Cd$_{2}$In$_{3}$Ti$_{3}$ in P$\bar{6}$2m
functional: ML-r2SCAN meta-GGA
predicted band gap: 0.0 eV

dizirconium silicide contact to AlGaN$_{2}$(000$\bar{1}$)
functional: ML-r2SCAN meta-GGA
γ$_{int}$: -0.6 J/m^2

Cu2MgSiTeSe3 in Cm, N on Se's site
functional: ML-r²SCAN with HSE06 band edges
remark: further charges may be stable
trap level E$_{t}$ − E$_{v}$ (0/−): 0.2 eV

film of a-Lu$_{2}$Ti$_{2}$O$_{7}$ on 4H-SiC
functional: ML-r²SCAN with hybrid band edges
remark: a learned potential made the glass; this method failed a lab check
conduction band discontinuity (Lu$_{2}$Ti$_{2}$O$_{7}$ relative to 4H-SiC): -0.2 eV